Estimates for ideal, clean interfaces

Compound & Method & Work of separation [J/m²] \\
\hline
4H SiC(0001)B on a hexagonal Na₃Sb(0001) substrate & estimated r2SCAN+rVV10 & 1.39 \\